Output of a DFT surrogate for possibly hypothetical materials:

HfW2 on AlN(10-10) by ML-r²SCAN with HSE06 band edges (remark: this method failed a lab check) -> hole Schottky barrier 3.05 eV
Sn₄Pt₃Zn [C2/m] by ML-r²SCAN -> ρλ product along the least favorable axis 20.6 ×10⁻¹⁶ Ω m²